Surrogate-model predictions

ML-HSE06 gives Sc on Zn's site next to interstitial Be in wurtzite ZnO [P63mc] (remark: shallow levels aren't counted) a (+/3+) CTL above the VBM of 2.29 eV.
ML-estimated HSE06 gives the nitrogen–zinc complex (N_{F}–Zn_{Ca}) in CaF2 [#225] (remark: shallow levels aren't counted) a (0/+) CTL above the VBM of 3.25 eV.
ML-estimated HSE06 gives N on Si's site next to interstitial Li in diamond cubic Si [Fd-3m] (remark: shallow levels aren't counted) a (0/+) CTL above the VBM of 0.01 eV.
ML-estimated HSE06 gives Re on Ga's site next to interstitial Ga in wurtzite GaN [P63mc] (remark: shallow levels aren't counted) a (+/2+) CTL above the VBM of 2.13 eV.
ML-estimated HSE06 predicts that the beryllium–fluorine complex (Be_{C}–F_{i}) in 4H-CSi (remark: shallow levels aren't counted) has a (−/0) CTL above the VBM of 1.63 eV.
surrogate HSE06 predicts that Ta on Ga's site next to interstitial H in zinc-blende GaP [F-43m] (remark: shallow levels aren't counted) has a (+/3+) CTL above the VBM of 0.2 eV.
estimated HSE06 predicts that the copper–tin complex (Cu_{Si}–Sn_{Si}) in α-quartz O2Si (remark: shallow levels aren't counted) has a (3−/2−) CTL above the VBM of 4.94 eV.
ML-HSE06 predicts that the arsenic–vacancy complex (As_{O}–v_{Mg}) in periclase (MgO) (remark: shallow levels aren't counted) has a (3−/2−) CTL above the VBM of 4.38 eV.
surrogate HSE06 gives the chlorine–cobalt complex (Cl_{S}–Co_{i}) in 2H-MoS2 (remark: shallow levels aren't counted) a (0/+) CTL above the VBM of 0.94 eV.
estimated HSE06 predicts that the aluminum–germanium complex (Al_{Si}–Ge_{Hf}) in hafnon (HfO4Si) (remark: shallow levels aren't counted) has a (0/+) CTL above the VBM of 0.19 eV.
surrogate HSE06 predicts that the lithium–oxygen complex (Li_{Al}–O_{i}) in corundum (Al2O3) (remark: shallow levels aren't counted) has a (2−/−) CTL above the VBM of 2.45 eV.
estimated HSE06 gives the vacancy–indium complex (v_{O}–In_{i}) in bixbyite In2O3 (remark: shallow levels aren't counted) a (+/2+) CTL above the VBM of 2.11 eV.
ML-HSE06 predicts that the manganese–potassium complex (Mn_{Al}–K_{i}) in wurtzite AlN (remark: shallow levels aren't counted) has a (−/0) CTL above the VBM of 5.56 eV.
surrogate HSE06 predicts that the rhenium–silicon complex (Re_{Zr}–Si_{O}) in monoclinic O2Zr [#14] (remark: shallow levels aren't counted) has a (−/0) CTL above the VBM of 3.45 eV.
estimated HSE06 gives the niobium–lithium complex (Nb_{Hf}–Li_{i}) in monoclinic HfO2 [#14] (remark: shallow levels aren't counted) a (2−/−) CTL above the VBM of 5.66 eV.
ML-HSE06 gives the tantalum–titanium complex (Ta_{Zr}–Ti_{Hf}) in HfO4Zr [#7] (atomically ordered alloy) (remark: shallow levels aren't counted) a (−/0) CTL above the VBM of 4.82 eV.